Values estimated by a neural network

* LiBe5NOF12 in P1, No. 1: ML-r²SCAN+rVV10 bulk modulus 21.7 GPa
* melt-quenched amorphous Te-Si-Ge (24 at.% Si and 16 at.% Ge, balance Te): ML-r²SCAN+rVV10 (remark: a learned potential made the glass) Young's modulus 20.3 GPa
* NaSbN2 in Pbca, No. 61: ML-r²SCAN+rVV10 bulk modulus 75 GPa
* Al4Ni13Sn3Sb6O40 in P23: ML-r²SCAN+U and HSE06 electronic permittivity 3.87
* BiVO4 in P-43m, No. 215, Pb-on-Bi substitution: ML-HSE (remark: further charges may be stable) transition level above valence band (0/-1) 0.94 eV
* CrIrGe in Pnma, No. 62, (110) facet: ML-r²SCAN work function 4.55 eV
* Ba6SrMg5 in Immm, No. 71, (001) facet: ML-r²SCAN work function 2.47 eV
* Mg2Zn3Ga4 in Fmmm, No. 69: ML-r²SCAN resistivity at 300 K 12.1 μΩ cm